film of RbH(100) [Fm-3m] on Ba2MgWO6(110) [Fm-3m]
functional: ML-r2SCAN+rVV10
remark: this method failed a lab check
work of separation: 0.48 J m-2

film of Rh2P(111) [Fm-3m] on HfO2(001) [P42/nmc]
functional: ML-r2SCAN+rVV10
remark: this method failed a lab check
work of separation: 1.04 J m-2

film of ZrSe3(101) [P21/m] on NaBr(100) [Fm-3m]
functional: ML-r2SCAN+rVV10
remark: this method failed a lab check
work of separation: 0.22 J m-2

film of BaNiO3(10-10) [P63/mmc] on LaCuOSe(102) [P4/nmm]
functional: ML-r2SCAN+rVV10
remark: this method failed a lab check
work of separation: 0.82 J m-2

film of PbF2(110) [Fm-3m] on KMgF3(100) [Pm-3m]
functional: ML-r2SCAN+rVV10
remark: this method failed a lab check
work of separation: 0.72 J m-2

film of NaCl(100) [Fm-3m] on Ba2ZrO4(001) [I4/mmm]
functional: ML-r2SCAN+rVV10
remark: this method failed a lab check
work of separation: 0.58 J m-2

P63/mmc V2GaC(0001) on Pm-3m ZrRu(111)
functional: ML-r2SCAN+rVV10
remark: this method failed a lab check
work of separation: 4.65 J m-2

film of MgB9N(0001) [R-3m] on SrCaSn(100) [Pnma]
functional: ML-r2SCAN+rVV10
remark: this method failed a lab check
work of separation: 1.50 J m-2

film of Re(10-11) [P63/mmc] on InF3(0001) [R-3c]
functional: ML-r2SCAN+rVV10
remark: this method failed a lab check
work of separation: 1.38 J m-2

film of PrHg(110) [Pm-3m] on MgWO4(110) [P2/c], coincidence cell 3
functional: ML-r2SCAN+rVV10
remark: this method failed a lab check
work of separation: 1.63 J m-2

film of Ca3SnO(100) [Pm-3m] on Li2ZrF6(10-10) [P-31m]
functional: ML-r2SCAN+rVV10
remark: this method failed a lab check
work of separation: 0.82 J m-2

film of Ag(110) [Fm-3m] on KAs(001) [P212121]
functional: ML-r2SCAN+rVV10
remark: this method failed a lab check
work of separation: 0.72 J m-2